# Neural-network predictions for known or invented materials (not simulated directly)

Crystal, Symmetry, Case, Functional, Remark, Result
eulytine (Bi4Si3O12), -, hydrogen interstitial defect (H(i)), "an ML model of the study of a defect (r2SCAN, against HSE06's band edges, with one trapped carrier's self-interaction removed)", further charges may be stable, "defect's formation energy in mid-gap, under the growth that favours it 1.05 eV"
Ca4 O1 Sb2, No. 139, "silicon replacing oxygen (Si(O)), at the allowed chemical potentials that minimize its formation energy", ML-r2SCAN+rVV10 with HSE06 band edges, further charges may be stable, formation energy with Fermi level in mid gap 3.06 eV
In2 O3, No. 206, "gallium replacing indium (Ga(In)), at the allowed chemical potentials that minimize its formation energy", ML-r2SCAN with HSE06 band edges, further charges may be stable, formation energy with Fermi level in mid gap 0.39 eV
Al4 As2 Se3, No. 9, hydrogen interstitial defect (H(i)), "an ML model of the study of a defect (r2SCAN, against HSE06's band edges)", further charges may be stable, "defect's formation energy in mid-gap, under the growth that favours it 1.38 eV"
Al1 O3 Sc1, No. 155, "oxygen interstitial (O(i)), at the allowed chemical potentials that minimize its formation energy", ML-r2SCAN with HSE06 band edges, further charges may be stable, formation energy with Fermi level in mid gap 3.19 eV
Ba1 O4 Sn3, No. 190, hydrogen interstitial defect (H(i)), "an ML model of the study of a defect (r2SCAN, against HSE06's band edges)", further charges may be stable, "defect's formation energy in mid-gap, under the growth that favours it 1.34 eV"
Cu3 S4 Ta1, No. 215, titanium replacing tantalum (Ti(Ta)), "an ML model of the study of a defect (r2SCAN, against HSE06's band edges)", further charges may be stable, "defect's formation energy in mid-gap, under the growth that favours it -0.22 eV"
As1 F1 Mg1 Sr1, No. 129, "holmium replacing strontium (Ho(Sr)), at the allowed chemical potentials that minimize its formation energy", ML-r2SCAN with HSE06 band edges, further charges may be stable, formation energy with Fermi level in mid gap 0.56 eV